Estimates from a network trained on simulations for real and hypothetical materials:

When orthorhombic ScAlSn4Te3S3 [Pmmm, no. 47] is calculated with ML-r2SCAN meta-GGA, the plasma energy ħω_p is 1.8 eV.
We ran ML-r2SCAN meta-GGA on trigonal Sr2Ca4Au3F [P-3m1, no. 164] and found that its plasma energy ħω_p is 2.8 eV.